Estimated by a model fitted to DFT

1. BaO-ended BaZrO3(001)–Na(110) interface: ML-predicted r2SCAN+rVV10 (remark: this method failed a lab check: a work of adhesion's change between two substrates) W_sep 0.42 J m-2
2. Zr(0001) (P63/mmc)/LaFeO3(100) (Pnma): ML-predicted r2SCAN+rVV10 (remark: this method failed a lab check: work of separation) W_sep 3.27 J m-2